Surrogate-model predictions

ML-predicted HSE run on GaSb, (Ga_{Sb} + N_{Sb}) complex (remark: shallow levels aren't counted) finished: transition level above valence band (0/-1) = 0.17 eV
surrogate HSE run on monoclinic HfO2, (Mg_{Hf} + Mo_{Hf}) complex finished: binding energy (positive if they attract) (Mg_Hf(-2) + Mo_Hf(+1) → Mg_Hf–Mo_Hf(-1)) = 0.65 eV
estimated HSE run on cubic Y2O3 [Ia-3, No. 206], (Cu_{i} + F_{i}) complex finished: binding energy (positive if they attract) (Fermi level at mid-gap) = 0.56 eV
ML-HSE run on AlN, (Ca_{Al} + Li_{i}) complex finished: binding energy (positive if they attract) (Ca_Al(+1) + Li_i(+1) → Ca_Al–Li_i(+2)) = 0.03 eV
ML-predicted HSE run on GaN, (Hf_{Ga} + O_{N}) complex finished: binding energy (positive if they attract) (Fermi level at the conduction band's bottom) = -0.25 eV
surrogate HSE run on wurtzite BeO [P6_3mc, No. 186], (Si_{Be} + V_{O}) complex finished: binding energy (positive if they attract) (between neutral defects) = 2.44 eV
ML-HSE run on rutile SnO2 [P4_2/mnm, No. 136], (C_{Sn} + Cl_{O}) complex (remark: shallow levels aren't counted) finished: transition level above valence band (+2/+1) = 0.3 eV
ML-HSE run on rutile GeO2, (N_{O} + Li_{i}) complex finished: binding energy (positive if they attract) (Fermi level at the conduction band's bottom) = 0.7 eV